| Crystal | Space group | Method | Predicted energy gap [eV] |
|---|---|---|---|
| Ba1 Li1 O9 P3 | Cmm2 | ML-HSE06 | 7.41 |